These calculated values have been blurred a little, so none is exact

1. baddeleyite-type HfO2, complex formed by Ti substituting for Hf and Lu substituting for Hf (Ti_Hf–Lu_Hf): approximate DFT-HSE06 E_b (positive = bound) for Lu_Hf[0] + Ti_Hf[0] -> (Lu_Hf-Ti_Hf)[0] 0.21 eV